# Machine-learning estimates for real and hypothetical materials (not simulated directly)

Calculations on Ca7Pd3 [Pnma, #62] with ML-r2SCAN yield a shear modulus of elasticity of 14 GPa.

Calculations on ScAlTiO5 [Pbam] with ML-r2SCAN+U yield a shear modulus of elasticity of 90 GPa.

With ML-r2SCAN, we obtain for Cd3MgSe4 [I-42m, #121] a shear modulus of elasticity of 16 GPa.

With ML-r2SCAN+rVV10, we obtain for Mg5Be10Te12S3 [P3m1, #156] a shear modulus of elasticity of 31 GPa.

With ML-r2SCAN, we obtain for VCo8Ti7 [Pm-3m, #221] a shear modulus of elasticity of 93 GPa.

With ML-PBEsol, we obtain for Rb6NiGe7 [F-43m, #216] a shear modulus of elasticity of 9 GPa.

Calculations on Y4InN5 [P3m1, #156] with ML-r2SCAN yield a shear modulus of elasticity of 71 GPa.

Calculations on RbGe2SbS4 [P3221] with ML-r2SCAN yield a shear modulus of elasticity of 10 GPa.

With ML-r2SCAN, we obtain for Th2Mn9Si [P3m1, #156] a shear modulus of elasticity of 53 GPa.

Calculations on Sr2CoCrO6 [Cm, #8] with ML-r2SCAN+U yield a shear modulus of elasticity of 76 GPa.

With ML-r2SCAN+rVV10, we obtain for MnTi2Te4 [P-3m1] a shear modulus of elasticity of 24 GPa.

With ML-r2SCAN+rVV10, we obtain for C20H22N8Pd [P-1, #2] a shear modulus of elasticity of 5 GPa.